In place of calculations or measurements, all entries below give a machine-learned model's estimate of what the named method would yield. Some random noise has been added.

With exchange and correlation described by estimated DFT (r2SCAN), the segregation energy (energy change on moving the dopant from inside the semiconductor to its most stable interface site) for silver at an interstitial site at the interface that Si (111) forms with VGe2 (remark: an idealized interface) is -2.0 eV.
For magnesium at a site normally held by Si at an interface site in the NiB/Si (001) stack (remark: an idealized interface), we find the estimated DFT (r2SCAN) bulk-to-interface segregation energy to be -1.9 eV.
Applied to the S_Si substitutional defect at an interface site in the TiB2/Si (111) stack (remark: an idealized interface), estimated DFT (r2SCAN) gives the interfacial segregation energy as about -3.0 eV.
For carbon occupying one Si site placed at the ZrW2 (relaxed from COD 1540828)-on-Si (001) interface (remark: an idealized interface), estimated DFT (r2SCAN) gives the segregation energy (negative when the best interface site is more stable than a site inside the semiconductor) as -0.60 eV.
We consider the Co_i defect located at the Si (001)/PdGa boundary (remark: an idealized interface), for which the estimated DFT (r2SCAN) segregation energy (dopant energy at the best interface site minus that inside the semiconductor) is -1.58 eV.
For a single antimony atom replacing Si at the interface of NiAl on Si (110) (remark: an idealized interface), the estimated DFT (r2SCAN) interfacial segregation energy (energy at the preferred interface site, taking the semiconductor interior as zero) is about -0.5 eV.
System: beryllium occupying one Si site located at the SiGe (001)/Y boundary (remark: an idealized interface); functional: estimated DFT (r2SCAN); best-site segregation energy (interface minus semiconductor interior): about -1.37 eV.
